crystal  method  remark  predicted optical gap E_opt from Tauc extrapolation [eV]
non-crystalline Te₀.₇₅Ga₀.₁₇Ge₀.₀₈  ML-r2SCAN with HSE06's shift  a learned potential made the glass; this method failed a lab check  0.66
amorphous Ga62Hf24Mg14 oxide  ML-r2SCAN with HSE06's shift  a learned potential made the glass; this method failed a lab check  4.20
non-crystalline Mg₀.₆₆Al₀.₂₃Te₀.₁₁O₁.₂₃  ML-r2SCAN with HSE06's shift  a learned potential made the glass; this method failed a lab check  4.22
amorphous In26Se74  ML-r2SCAN with HSE06's shift  a learned potential made the glass; this method failed a lab check  1.30
non-crystalline As₀.₃Se₀.₂₉Te₀.₂₆Sb₀.₁₅  ML-r2SCAN with HSE06's shift  a learned potential made the glass; this method failed a lab check  0.98
amorphous As43Ga8Se49  ML-r2SCAN with HSE06's shift  a learned potential made the glass; this method failed a lab check  1.36
non-crystalline hafnium aluminum oxynitride (Hf₀.₆₇Al₀.₃₃O₀.₉₅₆N₀.₅₈₆)  ML-r2SCAN with HSE06's shift  a learned potential made the glass; this method failed a lab check  3.69
non-crystalline Se₀.₅₉As₀.₃₃Ge₀.₀₈  ML-r2SCAN with HSE06's shift  a learned potential made the glass; this method failed a lab check  1.63
non-crystalline Te₀.₆₆B₀.₂Hf₀.₁₄O₁.₉  ML-r2SCAN with HSE06's shift  a learned potential made the glass; this method failed a lab check  3.72
non-crystalline La₀.₄₈Nb₀.₁₇Si₀.₁₈Bi₀.₁₇O₁.₇₆  ML-r2SCAN with HSE06's shift  a learned potential made the glass; this method failed a lab check  4.15
non-crystalline Ge₀.₅₂Te₀.₃₁Lu₀.₁₇  ML-r2SCAN with HSE06's shift  a learned potential made the glass; this method failed a lab check  0.80
amorphous Sb25Ga16Te54Se5  ML-r2SCAN with HSE06's shift  a learned potential made the glass; this method failed a lab check  0.79